These calculated values have been blurred a little, so none is exact

{"compound": "wurtzite GaN", "system": "substitutional oxygen on the nitrogen sublattice beside manganese at a gallium site", "method": "approximate HSE06", "binding energy when E_F lies at the conduction band's bottom [eV]": 1.06}
{"compound": "GeO2", "space_group": "P42/mnm", "system": "interstitial Cr diffusion, rutile, charge +3, unpaired electrons: 3", "method": "approximate HSE06", "migration barrier (along [1 0 0]) [eV]": 1.83}
{"compound": "germanium", "system": "complex of As in place of one Ge atom and a H atom at an interstitial site", "method": "approximate HSE06", "binding energy (Fermi level at mid-gap) [eV]": 0.84}
{"compound": "orthorhombic Si2N2O", "system": "N-on-O substitution in the first coordination shell of one O atom in place of a host N atom", "method": "approximate HSE06", "complex binding energy, N_O(-1) + O_N(-1) → N_O–O_N(-2) [eV]": 0.33}
{"compound": "zinc-blende AlAs", "system": "V_As vacancy", "method": "approximate HSE06", "ε(+3/+1) − E_V [eV]": 1}
{"compound": "monoclinic HfO2", "system": "Al_Hf-Ta_Hf pair", "method": "approximate HSE06", "binding energy (positive if they attract) (Al_Hf(0) + Ta_Hf(+1) → Al_Hf–Ta_Hf(+1)) [eV]": 0.15}
{"compound": "HfSiO4", "space_group": "I41/amd", "system": "F substituting for O paired with substitutional Y on the Hf site at nearest-neighbour distance", "method": "approximate HSE06", "remark": "the host may rearrange around F_O–Y_Hf(-2); the host may rearrange around F_O(-1)", "fixed-charge binding energy (q = -2) [eV]": 0.43}
{"compound": "C-type Y2O3", "system": "one Si atom in place of a host Y atom directly beside Hf on the Y sublattice", "method": "approximate HSE06", "energy released by the reaction Hf_Y(+1) + Si_Y(-1) → Hf_Y–Si_Y(0) [eV]": 0.54}
{"compound": "α-quartz SiO2", "space_group": "P3221", "system": "interstitial Na beside a Ga_Si substitution", "method": "approximate HSE06", "+1/0 ionization level above the VBM [eV]": 0.12}
{"compound": "β-Ga2O3", "system": "first-neighbour pair formed by the Ga_i defect and C substituting for O", "method": "approximate HSE06", "remark": "C_O–Ga_i(+6) may not be converged", "binding energy associated with C_O(+3) + Ga_i(+3) → C_O–Ga_i(+6) [eV]": -1.93}
{"compound": "α-Al2O3", "system": "Mg on Al's site next to interstitial Cu", "method": "approximate HSE06", "remark": "Mg_Al–Cu_i can rearrange into a lower defect", "binding energy (positive if they attract) (Mg_Al(-1) + Cu_i(+2) → Mg_Al–Cu_i(+1)) [eV]": 1.36}
{"compound": "zinc-blende InP", "system": "Be on In's site next to a vacancy of P", "method": "approximate HSE06", "energy released by the reaction Be_In(-1) + v_P(+1) → Be_In–v_P(0) [eV]": 0.66}
{"compound": "zinc-blende GaAs", "system": "nearest-neighbour configuration of the Ga_As substitutional defect and Ga on the As sublattice", "method": "approximate HSE06", "binding energy (positive if they attract) (Ga_As(0) + Ga_As(+1) → Ga_As–Ga_As(+1)) [eV]": 0.38}
{"compound": "α-SnO", "space_group": "P4/nmm", "system": "gallium in place of one tin atom", "method": "approximate HSE06", "0/-1 thermodynamic level below the CBM [eV]": 0.89}
{"compound": "bixbyite Sc2O3", "system": "F at a site normally held by O as a nearest neighbour of an extra H atom between lattice sites", "method": "approximate HSE06", "charge-conserving binding energy for F_O(+1) + H_i(+1) → F_O–H_i(+2) [eV]": -0.38}
{"compound": "Hf0.5Zr0.5O2 in hafnia's polar orthorhombic form, with Hf and Zr in alternate (001) planes", "system": "complex of gallium in place of one hafnium atom and magnesium at a hafnium site", "method": "approximate HSE06", "remark": "the host may rearrange around Ga_Hf–Mg_Hf(0); the host may rearrange around Mg_Hf(0)", "complex binding energy, Ga_Hf(0) + Mg_Hf(0) → Ga_Hf–Mg_Hf(0) [eV]": 0.92}